Estimated by a model fitted to DFT

Formula, Space group, System, Method, Remark, Result
HfO2, P21/c, "Ru migration by the interstitial mechanism, monoclinic, charge +4", surrogate r2SCAN, -, hopping barrier for long-range diffusion 3.21 eV
molybdenite (MoS2), P63/mmc, Ga-on-S substitution paired with interstitial Cr at nearest-neighbour distance, ML-HSE06, -, binding energy (positive if they attract) (Fermi level at the valence band's top) 0.53 eV
TiO2, -, "interstitially diffusing Ni with charge 0, anatase", ML-estimated r2SCAN, -, migration barrier 0.65 eV
wurtzite AlN, -, vacancy on the Al sublattice with one Na atom in an interstitial position as its nearest neighbour, ML-HSE06, shallow levels aren't counted, ε(+1/0) above the valence band maximum 1.07 eV
α-quartz SiO2, P3221, "extra, interstitial H atom beside substitutional I on the O sublattice", surrogate HSE06, shallow levels aren't counted, charge transition level (+2/0) below the conduction band minimum 4.21 eV
bixbyite Sc2O3, -, Fe_Sc–V_Sc pair with charge -3, ML-r2SCAN, -, migration barrier 2.38 eV
monoclinic ZrO2, -, Re_Zr-Sc_Zr complex, ML-estimated HSE06, shallow levels aren't counted, -2/-3 thermodynamic level (from VBM) 5.05 eV
theta-Al2O3, C2/m, C_Al-Zr_Al pair, ML-predicted HSE06, -, binding energy (positive if they attract) (between neutral defects) 2.31 eV
rutile GeO2, -, "interstitial Te atom, q = +2", ML-r2SCAN, -, migration barrier 1.17 eV
rhombohedral LaAlO3, -, Nb occupying one La site in the first coordination shell of Ge substituting for La, ML-estimated HSE06, -, binding energy (attraction positive) for Ge_La(-1) + Nb_La(+1) → Ge_La–Nb_La(0) 0.57 eV
4H-SiC, -, F atom at an interstitial site beside Be in place of one C atom, ML-predicted HSE06, -, pair binding energy for a Fermi level at the conduction band's bottom -0.62 eV
"crystalline InGaZnO4, with Ga and Zn ordered in rows", -, substitutional As on the In site directly beside Mn substituting for Ga, estimated HSE06, -, binding energy (positive if they attract) (between neutral defects) 0.15 eV
β-Ga2O3, -, Si on Ga's site next to interstitial Fe, ML-estimated HSE06, -, charge-conserving binding energy for Si_Ga(+1) + Fe_i(+1) → Si_Ga–Fe_i(+2) -0.51 eV
Y3Al5O12, Ia-3d, "Fe interstitial in charge state +1, garnet", ML-HSE06, -, kinetic barrier to long-range diffusion 0.49 eV
Si3N4, -, "Pt interstitial with charge +1, β-phase", ML-predicted HSE06, -, hopping barrier for long-range diffusion 0.48 eV
"zircon, ZrSiO4", -, Ga on Zr's site next to Y on Zr's site, ML-HSE06, shallow levels aren't counted, position of the -1/-2 level above the VBM 1.1 eV
fluorite CeO2, -, "La in place of one Ce atom paired with an extra, interstitial Li atom", ML-estimated HSE06, -, binding energy (positive if they attract) (La_Ce(-1) + Li_i(+1) → La_Ce–Li_i(0)) 0.35 eV
zincite (ZnO), -, La on Zn's site next to interstitial H, estimated HSE06, -, binding energy at E_F = mid-gap -0.37 eV
cubic CaF2, -, single N atom replacing F and a vacancy left by a missing Ca atom on neighbouring sites, ML-HSE06, -, binding energy (positive if they attract) (between neutral defects) 5.45 eV
wurtzite GaN, P63mc, first-neighbour pair formed by C at a site normally held by N and an interstitial N atom, ML-HSE06, -, binding energy in the neutral charge state 2.59 eV
cubic BN, -, nearest-neighbour pair of substitutional Na on the B site and a single Ca atom replacing B, ML-predicted HSE06, shallow levels aren't counted, ε(0/-1) measured down from the conduction band edge 4.35 eV
c-BAs, -, Cr atom at an interstitial site beside F in place of one As atom, ML-predicted HSE06, -, "binding energy, neutral complex from neutral partners 1.81 eV"
HfZrO4, Pc, "S on O's site next to a vacancy of O, an ordered alloy", ML-HSE06, -, binding energy (positive if they attract) (S_O(+2) + v_O(+2) → S_O–v_O(+4)) 0.54 eV
bixbyite Y2O3, -, "extra, interstitial lithium atom beside a cobalt interstitial", ML-HSE06, shallow levels aren't counted, transition level above valence band (+3/+2) 2.05 eV